Estimated by a model fitted to DFT

fcc nickel(110)/tetragonal NaMgAs(001)
functional: estimated r2SCAN+rVV10
remark: this method failed a lab check: work of separation
work of separation W<sub>sep</sub>: 0.9 J m⁻²

γ′-Cu<sub>3</sub>Al(001)/tantalum nitride (10-10) (P-62m)
functional: estimated r2SCAN+rVV10
work of separation W<sub>sep</sub>: 3.4 J m⁻²

silica(100) (I-42d)/rock-salt nickel oxide (100)
functional: estimated r2SCAN+rVV10
work of separation W<sub>sep</sub>: 1.4 J m⁻²

rhombohedral LiPb(11-20)/orthorhombic titanium monosilicide (001)
functional: estimated r2SCAN+rVV10
work of separation W<sub>sep</sub>: 1.3 J m⁻²

tetragonal Zr<sub>3</sub>Te(100)/tetragonal ditungsten boride (001)
functional: estimated r2SCAN+rVV10
work of separation W<sub>sep</sub>: 3.8 J m⁻²

tetragonal BaHfN<sub>2</sub>(001)/rhombohedral barium hexafluorostannate (11-20)
functional: estimated r2SCAN+rVV10
work of separation W<sub>sep</sub>: 0.6 J m⁻²

fcc platinum(111)/C15 YRh<sub>2</sub>(111)
functional: estimated r2SCAN+rVV10
work of separation W<sub>sep</sub>: 4.6 J m⁻²

trigonal zirconium ditelluride (0001)/L12 trinickel silicide (100)
functional: estimated r2SCAN+rVV10
work of separation W<sub>sep</sub>: 1.8 J m⁻²